| compound | space group | method | remark | result |
|---|---|---|---|---|
| KAgV2S6 | C2/c | ML-r²SCAN | without LO-TO splitting | highest Γ-point phonon frequency 518 cm^-1 |
| 62Nb₂O₅–38Na₂O glass (mol%) | - | ML-r2SCAN+rVV10 | a learned potential made the glass | formation energy -2.70 eV/atom |